Estimated by a model fitted to DFT

According to ML-HSE, vacancy-mediated S diffusion on the O sublattice in tetragonal ZrO$_2$ in P4$_2$/nmc (net charge 0) has a migration barrier of 2.88 eV. According to ML-HSE, the $\mathrm{Re_{Ga}}$-$\mathrm{Y_{Ga}}$ complex in zinc-blende GaAs in F-43m has a binding energy of the complex (positive = bound) for $\mathrm{Re_{Ga}}^{2+}$ + $\mathrm{Y_{Ga}}^{0}$ → ($\mathrm{Re_{Ga}}$-$\mathrm{Y_{Ga}}$)$^{2+}$ of 0.1 eV. According to ML-HSE, interstitial Cr next to interstitial Si in diamond cubic Si in Fd-3m has a binding energy of the complex (positive = bound) for $\mathrm{Cr_{i}}^{+}$ + $\mathrm{Si_{i}}^{0}$ → ($\mathrm{Cr_{i}}$-$\mathrm{Si_{i}}$)$^{+}$ of 1.56 eV. At the estimated HSE level, the $\mathrm{C_{Si}}$-$\mathrm{Mg_{Si}}$ complex in β-Si$_3$N$_4$ (remark: shallow levels aren't counted) shows a transition level ε(+/0) measured down from the CBM of 5.4 eV. According to surrogate HSE, the $\mathrm{Ba_{Ga}}$-$\mathrm{C_{Ga}}$ complex in zinc-blende GaP has a binding energy of the complex (positive = bound) for Fermi level at the conduction band minimum of 0.66 eV. According to ML-predicted HSE, the $\mathrm{P_{O}}$-$\mathrm{Sb_{In}}$ complex in monoclinic InGaZnO$_4$ in P2/m (an ordered alloy) (remark: shallow levels aren't counted) has a transition level ε(5+/3+) measured from the VBM of 0.9 eV. According to estimated r²SCAN, $\mathrm{Pt_{i}}$ diffusion in zinc-blende ZnS in F-43m (net charge 0) has a migration barrier of 0.83 eV. According to ML-HSE, interstitial F next to interstitial Li in monoclinic HfO2 in P21/c has a binding energy of the complex (positive = bound) for neutral defects of 4.83 eV. At the estimated HSE level, the $\mathrm{N_{O}}$-$\mathrm{P_{O}}$ complex in sapphire (Al$_2$O$_3$) shows a binding energy of the complex (positive = bound) for $\mathrm{N_{O}}^{+}$ + $\mathrm{P_{O}}^{3+}$ → ($\mathrm{N_{O}}$-$\mathrm{P_{O}}$)$^{4+}$ of 2.77 eV. According to surrogate HSE, the $\mathrm{Ga_{Si}}$-$\mathrm{Y_{Si}}$ complex in alpha-quartz SiO$_2$ has a binding energy of the complex (positive = bound) for $\mathrm{Ga_{Si}}^{0}$ + $\mathrm{Y_{Si}}^{0}$ → ($\mathrm{Ga_{Si}}$-$\mathrm{Y_{Si}}$)$^{0}$ of 1.19 eV. At the ML-estimated HSE level, C on O's site next to interstitial H in rutile TiO2 in P42/mnm (remark: shallow levels aren't counted) shows a transition level ε(3+/+) measured from the VBM of 2.52 eV. At the surrogate HSE level, the $\mathrm{Cr_{i}}$-$\mathrm{Na_{i}}$ complex in β-SiC shows a binding energy of the complex (positive = bound) for $\mathrm{Cr_{i}}^{0}$ + $\mathrm{Na_{i}}^{+}$ → ($\mathrm{Cr_{i}}$-$\mathrm{Na_{i}}$)$^{+}$ of 0.47 eV. At the estimated HSE level, the $\mathrm{Fe_{Ga}}$-$\mathrm{Ta_{Ga}}$ complex in wurtzite GaN in P6$_3$mc shows a binding energy of the complex (positive = bound) for Fermi level at the conduction band minimum of 0.7 eV. According to surrogate HSE, a complex of a substitutional vanadium dopant and interstitial Ni in diamond-cubic Ge in Fd-3m (remark: shallow levels aren't counted) has a transition level ε(+/−) measured down from the CBM of 0.39 eV. At the ML-predicted HSE level, the $\mathrm{As_{O}}$-$\mathrm{B_{Ga}}$ complex in beta-Ga$_2$O$_3$ shows a binding energy of the complex (positive = bound) for $\mathrm{As_{O}}^{3+}$ + $\mathrm{B_{Ga}}^{0}$ → ($\mathrm{As_{O}}$-$\mathrm{B_{Ga}}$)$^{3+}$ of 1.71 eV. At the ML-r²SCAN level, $\mathrm{In_{i}}$ diffusion in rutile GeO$_2$ in P4$_2$/mnm (singly positive) shows a migration barrier of 0.6 eV. According to surrogate HSE, the $\mathrm{Fe_{Sc}}$-$\mathrm{Mg_{Sc}}$ complex in cubic Sc$_2$O$_3$ in Ia-3 (remark: shallow levels aren't counted) has a transition level ε(2+/+) measured from the VBM of 0.33 eV. According to ML-estimated HSE, the $\mathrm{Be_{La}}$-$\mathrm{N_{O}}$ complex in rhombohedral LaAlO$_3$ has a binding energy of the complex (positive = bound) for $\mathrm{Be_{La}}^{-}$ + $\mathrm{N_{O}}^{3+}$ → ($\mathrm{Be_{La}}$-$\mathrm{N_{O}}$)$^{2+}$ of 2.08 eV. According to estimated HSE, the $\mathrm{Ca_{Cu}}$-$\mathrm{Sc_{Cu}}$ complex in cuprite Cu$_2$O has a binding energy of the complex (positive = bound) for $\mathrm{Ca_{Cu}}^{+}$ + $\mathrm{Sc_{Cu}}^{+}$ → ($\mathrm{Ca_{Cu}}$-$\mathrm{Sc_{Cu}}$)$^{2+}$ of -0.1 eV. According to ML-HSE, Ti migration by the interstitial mechanism in C in Fd-3m (diamond-cubic, charge +1) has a migration barrier of 1.85 eV. According to ML-estimated r²SCAN, $\mathrm{Sb_{i}}$ diffusion in zinc-blende ZnSe in F-43m (triply positive) has a migration barrier of 1.18 eV. At the ML-HSE level, the $\mathrm{B_{Ce}}$-$\mathrm{Ga_{O}}$ complex in fluorite CeO$_2$ shows a binding energy of the complex (positive = bound) for $\mathrm{B_{Ce}}^{-}$ + $\mathrm{Ga_{O}}^{5+}$ → ($\mathrm{B_{Ce}}$-$\mathrm{Ga_{O}}$)$^{4+}$ of 3.11 eV. At the ML-estimated HSE level, the $\mathrm{Ta_{Al}}$-$\mathrm{Zn_{Al}}$ complex in wurtzite AlN in P6$_3$mc shows a binding energy of the complex (positive = bound) for Fermi level at the valence band maximum of 0.15 eV. At the surrogate HSE level, the $\mathrm{Ga_{Si}}$-$\mathrm{Mn_{Si}}$ complex in tetragonal ZrSiO$_4$ in I4$_1$/amd shows a binding energy of the complex (positive = bound) for neutral defects of 1.53 eV.